Estimated by a model fitted to DFT

compound & method & remark & work of separation [J/m^2] \\
\hline
hexagonal VP(10-10) with a tetragonal YSi2(001) overlayer & surrogate r²SCAN+rVV10 & - & 2 \\
α-W(110) with a NaCl-type InTe(110) overlayer & surrogate r²SCAN+rVV10 & - & 2.51 \\
P63/mmc Mg(0001) on Pmn21 Cu2MgSiSe4(110) & surrogate r²SCAN+rVV10 & this method failed a lab check: work of separation & 0.56 \\
rutile-type RuO2(101) with a cubic YSb(100) overlayer & surrogate r²SCAN+rVV10 & - & 2.06 \\
antifluorite K2Te(111) with a trigonal SrGeTeO6(0001) overlayer & surrogate r²SCAN+rVV10 & - & 1.03 \\
scheelite HfGeO4(001) with a monoclinic Nb2Se3(10-1) overlayer & surrogate r²SCAN+rVV10 & this method failed a lab check: work of separation & 0.62 \\
cubic CoSi(111) with a body-centered cubic Nb(111) overlayer & surrogate r²SCAN+rVV10 & - & 4.51 \\
R3m ZrCl2(0001) on Pna21 ZnCl2(110) & surrogate r²SCAN+rVV10 & - & 0.24 \\
β-Li3Sb(111) with a hexagonal TaB2(0001) overlayer & surrogate r²SCAN+rVV10 & this method failed a lab check: work of separation & 1.6 \\
orthorhombic Sr3Sn2O7(100) with a hexagonal Zr5Al3C(10-10) overlayer & surrogate r²SCAN+rVV10 & this method failed a lab check: work of separation & 1.35 \\
rhombohedral double perovskite Ba2BiSbO6(10-14) with a tetragonal AlInAs2(112) [zincblende (110)] overlayer & surrogate r²SCAN+rVV10 & - & 1.24 \\
rhombohedral MgTiO3(0001) with a body-centered cubic V(110) overlayer & surrogate r²SCAN+rVV10 & this method failed a lab check: work of separation & 2.34 \\
Pt3Sn(111)/LaGaO3(120) (orthorhombic perovskite type) interface & surrogate r²SCAN+rVV10 & this method failed a lab check: a work of adhesion's change between two substrates & 1.31 \\
Immm V3B4(110) on P-6m2 MoP(10-11) & surrogate r²SCAN+rVV10 & - & 3.79 \\
half-Heusler YPtSb(100) with a CrB-type NiB(111) overlayer & surrogate r²SCAN+rVV10 & this method failed a lab check: work of separation & 2 \\
ζ-Fe2N-type W2C(101) with a fcc Cu(110) overlayer & surrogate r²SCAN+rVV10 & - & 4.19 \\